Output of a DFT surrogate (not simulated directly):

* tetragonal AlFe$_{3}$Mn$_{8}$Na$_{4}$O$_{16}$ (P4/mmm, tetragonal): ML-DFT-HSE06 predicted energy gap 1.85 eV
* orthorhombic TiGd$_{4}$Fr$_{2}$F$_{17}$ (Cmcm, orthorhombic): ML-DFT-HSE06 predicted energy gap 3.51 eV
* hexagonal WSrO$_{4}$ (P6$_{3}$22, hexagonal): ML-DFT-HSE06 predicted energy gap 5.94 eV
* tetragonal Nb$_{4}$Ba$_{4}$O$_{11}$ (P4/mmm, tetragonal): ML-DFT-HSE06 predicted energy gap 0.00 eV
* monoclinic Cr$_{2}$Na$_{2}$SbS$_{6}$ (C2/m, monoclinic): ML-HSEsol predicted energy gap 0.89 eV
* triclinic HgBa$_{3}$P$_{8}$O$_{24}$ (P1, triclinic): ML-DFT-HSE06 predicted energy gap 4.75 eV
* C10H16Br4Se (C2/c): ML-DFT-HSE06 predicted energy gap 3.48 eV
* orthorhombic Mo$_{2}$CaCN$_{2}$ (Pmmm, orthorhombic): ML-DFT-HSE06 predicted energy gap 0.00 eV
* rhombohedral TiNaGeN$_{3}$ (R-3m, rhombohedral): ML-DFT-HSE06 predicted energy gap 1.88 eV
* monoclinic N$_{5}$H$_{9}$AlO$_{2}$ (P2$_{1}$/c, monoclinic): ML-DFT-HSE06 predicted energy gap 5.18 eV
* monoclinic V$_{2}$HoCaO$_{6}$ (Pc, monoclinic): ML-DFT-HSE06 (remark: 4f levels left out) predicted energy gap 1.80 eV
* orthorhombic FrOH·H$_{2}$O (Amm2, orthorhombic): ML-DD-r2SCANH with spin-orbit coupling predicted energy gap 7.83 eV
* hexagonal BiY$_{4}$N$_{3}$ (P6$_{3}$/mmc, hexagonal): ML-DFT-HSE06 predicted energy gap 0.00 eV
* tetragonal Mn$_{2}$PuCeAs$_{2}$O$_{2}$ (P4mm, tetragonal): ML-DFT-HSE06 predicted energy gap 1.06 eV
* monoclinic Mo$_{3}$Ho$_{2}$YO$_{12}$F$_{3}$ (C2/m, monoclinic): ML-GW (G0W0 from r2SCAN) (remark: 4f levels left out) predicted energy gap 6.27 eV
* cubic V$_{4}$Cu$_{3}$PrO$_{12}$ (Im-3, cubic): ML-DFT-HSE06 (remark: 4f levels left out) predicted energy gap 0.05 eV
* triclinic Er$_{2}$Na$_{4}$Ba$_{2}$SiO$_{9}$ (P-1, triclinic): ML-DFT-HSE06 (remark: 4f levels left out) predicted energy gap 4.93 eV
* orthorhombic Mg$_{2}$AgLuS$_{4}$ (Cmmm, orthorhombic): ML-DFT-HSE06 predicted energy gap 2.50 eV
* monoclinic In$_{2}$ScS$_{4}$ (C2/m, monoclinic): ML-DFT-HSE06 predicted energy gap 2.02 eV
* Sr2La10Mg3Sn3 (R3): ML-DFT-HSE06 predicted energy gap 0.00 eV
* GdDy$_{2}$SnH$_{5}$ (Pmmm): ML-DFT-HSE06 (remark: 4f levels left out) predicted energy gap 0.00 eV
* rhombohedral BaPdP$_{2}$O$_{8}$ (R-3, rhombohedral): ML-DFT-HSE06 predicted energy gap 3.22 eV
* orthorhombic CrAg$_{2}$BaGe$_{4}$ (I222, orthorhombic): ML-DFT-HSE06 predicted energy gap 0.00 eV
* tetragonal Zn$_{2}$Au$_{2}$Sb (I4/mmm, tetragonal): ML-DFT-HSE06 predicted energy gap 0.00 eV
* MgNbS3 (P4mm): ML-DFT-HSE06 predicted energy gap 0.00 eV
* LiCd2Zn2AlS6 (I-42d): ML-DFT-HSE06 predicted energy gap 3.27 eV
* Y(HLa2)2 (Fddd): ML-DFT-HSE06 predicted energy gap 0.00 eV
* monoclinic Zn$_{2}$VKClO$_{3}$F$_{4}$ (Cc, monoclinic): ML-DFT-HSE06 predicted energy gap 2.86 eV
* Pr3CoGe3 (C2/m): ML-DFT-HSE06 (remark: 4f levels left out) predicted energy gap 0.00 eV
* monoclinic La$_{3}$BCBr$_{3}$ (P2$_{1}$/m, monoclinic): ML-DFT-HSE06 predicted energy gap 0.00 eV
* tetragonal SnYSe (P4/nmm, tetragonal): ML-DFT-HSE06 predicted energy gap 0.00 eV
* cubic Ga$_{4}$Cd$_{5}$BeSe$_{4}$O$_{4}$ (P-43m, cubic): ML-HSE06 with spin-orbit coupling predicted energy gap 0.12 eV